Approximate values: calculated results with some random noise added.

At the approximate hybrid DFT (HSE06) level, the binding energy of the complex (energy released on pairing) for Fermi level in the middle of the gap for a substitutional N impurity at the O site next to a substitutional Ca impurity at the Hf site in monoclinic HfO2 is about -1.36 eV.
The energy of segregation to the interface from within Al0.25Ga0.75N that approximate DFT (r2SCAN) assigns to the Al0.25Ga0.75N/GaN(0001) heterojunction with an interfacial F interstitial (0.95×10¹⁴ per cm²) is -0.12 eV.
Approximate DFT (r2SCAN) segregation energy at the most favourable site for Ni solute in hcp Co at 700 K: about -0.28 eV.
[approximate DFT (r2SCAN)] The ΔE (substituting for As in bulk Al0.5Ga0.5As, relative to the main interface site) for C replacing As at the interface between Al0.5Ga0.5As and the GaAs(001) substrate (1.56×10¹⁴ per cm²) is about 0.1 eV.
Approximate r2SCAN (VASP, relaxed) dopant segregation energy referenced to the bulk for As for Si in plane 4 (site 1, with 4 Si as neighbours) at a contact of amorphous Mo0.33Si0.67 on Si, sample 1: about -0.31 eV.
System: Y in Pd at 750 K; functional: approximate DFT (r2SCAN); grain boundary segregation free energy: about -0.2 eV.
Note on substitutional Zn on the Al, Ga or In site at the In0.5Al0.5P/In0.5Ga0.5P(001) heterointerface (1.55×10¹⁴ per cm²): energy of segregation to the interface from within In0.5Al0.5P with approximate DFT (r2SCAN) is -0.19 eV.
Applied to the Mo0.5W0.5S2/ZrSe2 vdW heterojunction (remark: this method failed a lab check: barrier for holes), approximate r2SCAN+rVV10 with HSE06 band edges gives the VBO (ZrSe2 − Mo0.5W0.5S2) as about -0.12 eV.
As for a native N interstitial next to a substitutional B impurity at the Al site in 2H-AlN, the binding energy of the complex (energy released on pairing) for neutral defects with approximate hybrid DFT (HSE06) comes out at about 1.94 eV.
The predicted partition energy in Si0.5Ge0.5 relative to Si for interstitial Li at the Si0.5Ge0.5/Si(001) interface (1.69×10¹⁴ per cm²) (remark: the alloy is an ordered stand-in), using approximate hybrid DFT (HSE06), is about -0.11 eV.
[approximate HSE06 + spin-orbit coupling] The CBO (Cd0.6875Mg0.3125S0.6875Se0.3125 − Zn0.4375Mg0.5625S0.5625Te0.4375) for Zn0.4375Mg0.5625S0.5625Te0.4375/Cd0.6875Mg0.3125S0.6875Se0.3125 on InP(110) is -0.49 eV.
Based on approximate r2SCAN+rVV10 with HSE06 band edges, the CBO (SiO2 − GeTe) for P3_221 SiO2 (01-11) grown on Fm-3m GeTe (110) is estimated at 3.32 eV.
As for a Σ5 (310) grain boundary in copper with oxygen replacing the host atom at the spacious site, the grain boundary segregation energy per defect with approximate r2SCAN (VASP, on a learned potential's structure, cutoff ev: 450, mesh ang: 32) comes out at -0.7 eV.
